Crystal; Symmetry; System; Method; Remark; Result
Sc5Sn2P; I4/mcm, no. 140; -; ML-DFT (r2SCAN); -; ħω_p 2.02 eV
Ca3SnO; Pm-3m; (111) surface; ML-DFT (r2SCAN); -; work function 3.53 eV
SrGa2O4; P63, no. 173; -; ML-r2SCANh; -; formation enthalpy -2.46 eV/atom
melt-quenched amorphous Al0.68Ti0.17Sc0.15O1.253N0.221; -; -; ML-DFT (r2SCAN); a learned potential made the glass; static k value 13.3